Predictions of a model fitted to DFT (not first-principles results)

At the ML-DFT (r2SCAN) level, Zn8Bi2Sn (R-3m) shows a resistivity ρ at 300 K of 23.6 μΩ cm.

According to ML-DFT (r2SCAN), Ti6Pt7Ga16 (Fm-3m) has a resistivity ρ at 300 K of 113 μΩ cm.

At the ML-DFT (r2SCAN) level, Ca5Ag4Al (P4/mmm) shows a resistivity ρ at 300 K of 15.3 μΩ cm.

At the ML-DFT (r2SCAN) level, Sn2W3 (Cmcm) shows a resistivity ρ at 300 K of 38.8 μΩ cm.